Machine-learning estimates, not calculations

ML-HSE06 predicts that the S_C-Sn_Si pair in 3C-SiC in F-43m has a complex binding energy with E_F at the conduction band's bottom of -0.14 eV.
ML-estimated HSE06 gives a single Be atom replacing Hf next to a vacant O site in monoclinic HfO2 a binding energy (attraction positive) for Be_Hf(-2) + v_O(0) → Be_Hf–v_O(-2) of 0.25 eV.
surrogate HSE06 gives the Cr interstitial paired with Mn at a site normally held by Ga at nearest-neighbour distance in alpha-GaN a binding energy for Mn_Ga(-1) + Cr_i(+1) → Mn_Ga–Cr_i(0) of 1.49 eV.
ML-HSE06 predicts that C on O's site next to Re on Ga's site in beta-Ga2O3 in C2/m has a complex binding energy, C_O(0) + Re_Ga(+2) → C_O–Re_Ga(+2) of 1.01 eV.